Estimates from a network trained on simulations for materials that may not exist (not simulated directly)

ML-r2SCAN+rVV10, without spin-orbit coupling, over all directions run on Mg9Co2O10(OH)F in Cc finished: effective mass of electrons = 11 m_e
ML-r2SCAN meta-GGA run on tetragonal Ta5Si3 in I4/mcm, No. 140 finished: intrinsic resistivity at 300 K = 40 μΩ·cm
ML-HSE06+SOC run on interface of In0.125Ga0.875As0.8125Sb0.1875 with AlAsSb (Sb content 75%), (110) orientation, at the in-plane lattice constant of InP (remark: this method failed a lab check) finished: ΔE_v (In0.125Ga0.875As0.8125Sb0.1875 relative to AlAs0.25Sb0.75) = 0.0 eV
ML-r2SCAN meta-GGA run on rhombohedral Nb7Zn6 in R-3m, No. 166 finished: estimated E_g = 0.0 eV
ML-DD-RSH-CAM with spin-orbit coupling run on orthorhombic HgSiSe3 in C2221, No. 20 finished: estimated E_g = 2.3 eV
ML-r2SCAN meta-GGA run on orthorhombic LaMg3Ga3CuPd4 in Amm2, No. 38 finished: unscreened plasma frequency = 4.3 eV
ML-r2SCAN meta-GGA run on amorphous Ni–W–Hf–B (58 at.% Ni, 17 at.% W, 6 at.% Hf and 19 at.% B) (remark: a learned potential made the glass) finished: energy of formation ΔE_f = -0.1 eV per atom
an ML model of a learned potential run on amorphous Sb48Ta34La18 oxynitride with 14% N finished: specific mass = 6.1 g/cm³
ML-r2SCAN meta-GGA run on Pd in Fm-3m, dilute Sb solute finished: impurity solution energy relative to its pure element = -1.7 eV
ML-r2SCAN meta-GGA run on orthorhombic ThGe in Pmmn, No. 59 finished: unscreened plasma frequency = 2.6 eV
ML-r2SCAN meta-GGA run on GaBO3 in C2/m finished: G = 102 GPa
ML-r2SCAN+rVV10 run on K2BaCdSiSb in R3 finished: effective mass (holes) = 2.2 m_e
ML-r2SCAN meta-GGA run on orthorhombic Ti6WZn5 in Cmmm, No. 65 finished: unscreened plasma frequency = 2.2 eV
ML-HSE06+SOC run on interface of SiGe (Ge content 25%) with Si, (001) orientation, at the in-plane lattice constant of GaAs (remark: this method failed a lab check) finished: ΔE_v (Si0.75Ge0.25 relative to Si) = 0.1 eV
ML-r2SCAN meta-GGA run on Re on ZnO(0001) finished: energy per unit interface area = 1.2 J/m2
an ML model of a learned potential run on amorphous Si63Al37 oxide finished: specific mass = 2.4 g/cm³